Predictions of a model fitted to DFT

* La6 Mg23 Te1 (Fm-3m): ML-DFT-r2SCAN second-order elastic constant C44 31 GPa
* Cl5 Li1 Pb2 (P2_1/c): ML-r2SCAN shifted to the HSE06 gap + SOC refractive index at a wavelength of 589 nm 2.2
* C1 Mg1 Sn2 Zr4 (P-3m1): ML-DFT-r2SCAN reflection dip wavelength λ_dip 499 nm
* Cr1 Ir1 O6 Ra2 (C2/m): ML-DFT-r2SCAN bulk modulus B 122 GPa
* Ba1 Ge1 In2 Si1 (I4mm): ML-DFT-r2SCAN smallest eigenvalue of the unscreened plasma frequency tensor 2.1 eV
* La3Au3Sb4 (I-43d): ML-r2SCAN+rVV10 estimated band gap with SOC 0.7 eV
* Ni5 Y2 Zn5 (Pmmm): ML-DFT-r2SCAN imaginary dielectric function ε_2 (interband only) at 1.25 eV 22
* Ba3 F2 La2 O5 (I4/mmm): ML-DFT-r2SCAN widest phononic band gap 27 cm-1
* Bi1 P2 Zr4 (I-42d): ML-DFT-r2SCAN electrical resistivity times electron mean free path (ρ·λ) for transport along the best axis 26 ×10⁻¹⁶ Ω m²
* Co6 Ga10 Ir3 Nb2 (I4/mmm): ML-DFT-r2SCAN longitudinal wave velocity 5.3 km/s
* Cl5 Mn1 Rb1 Zn1 (C2/c): ML-r2SCAN+U+rVV10 ΔE_f with SOC -1.7 eV atom⁻¹
* F3 O1 Ta1 (Cmcm), at 300 K: ML-r2SCAN+rVV10 lattice thermal diffusivity α_L 2.3 mm²/s
* Co1 Pd1 Ta4 (P4/mcc): ML-DFT-r2SCAN real part of the dielectric constant at a wavelength of 633 nm -2
* BaSe6O12 (P4/n), neutral O vacancy: ML-DFT-r2SCAN change in net spin moment caused by a single vacancy 0.00 Bohr magnetons
* Ra2PtO3 (Immm): ML-DFT-r2SCAN v_m 2.3 km/s
* paradamite (Zn2(AsO4)(OH)), at 300 K: ML-DFT-r2SCAN lattice thermal conductivity including grain-boundary scattering (100 nm grains) 2.4 W/m-K
* I8 Na1 Pb2 Rb1 Tl2 (R3): ML-r2SCAN+rVV10 shifted to the HSE06 gap refractive index at a wavelength of 589 nm 2.4
* As3 Ba3 La1 (R-3): ML-r2SCAN+rVV10 bulk modulus B 36 GPa
* Er3 Ga1 Ge2 Ru2 (C2/m): ML-DFT-r2SCAN average interband ε₂ between 800 and 2500 nm 30
* Ga1 Mg6 N5 (P6_3/mcm), at 300 K: ML-DFT-r2SCAN lattice thermal diffusivity α_L 3.6 mm²/s
* Mg3Ga2Sn3 (Cmcm): ML-DFT-r2SCAN volume-normalized absorption cross section of a small nanosphere in water (400–700 nm) 7.3 μm²/μm³
* As2 Co3 Cr1 Sb2 (F222): ML-DFT-r2SCAN cohesive energy with SOC 3.5 eV atom⁻¹
* In1 La3 O6 (Cmc2_1): ML-DFT-r2SCAN second-order elastic constant C12 77 GPa
* Zr5IrSn3 (P63/mcm): ML-DFT-r2SCAN ρλ product along the least favorable axis 31 ×10⁻¹⁶ Ω m²
* F15 Ho1 Zr3 (R3m): ML-r2SCAN shifted to the HSE06 gap RI at 589 nm (polarization ⊥ c) 1.5
* AgRbGa2Te2Se2 (C2): ML-r2SCAN+rVV10 and r2SCAN highest polar longitudinal optical phonon frequency 258 cm-1
* Ca6NiSn5 (Cmmm): ML-DFT-r2SCAN volume-normalized absorption cross section of a small nanosphere in water (700–1350 nm) 5.8 μm²/μm³
* As1 C2 Si1 Ti4 (P-6m2): ML-DFT-r2SCAN second-order elastic constant C13 115 GPa
* Ca6 Co1 Zn5 (Cmmm): ML-DFT-r2SCAN mass per unit volume 3.6 g cm⁻³
* lithium selenide (110)/NbBO4(110) heterointerface: ML-r2SCAN+rVV10 with HSE06 band edges ΔE_c (Li2Se relative to NbBO4) 2.2 eV
* As1 Ba6 Bi1 Ge2 Mn3 (Pm): ML-DFT-r2SCAN density of states at the Fermi level 0.22 per eV per atom
* MgTl4Zn3Te10 (P3): ML-r2SCAN+rVV10 energy separation ΔE to the next valence band 0.02 eV